Estimated by a model fitted to DFT

{"compound": "monoclinic HfO2", "system": "extra H atom between lattice sites and Ti at a site normally held by Hf on neighbouring sites", "method": "estimated HSE06", "remark": "shallow levels aren't counted", "energy of the +1/0 transition above the valence band top [eV]": 3.36}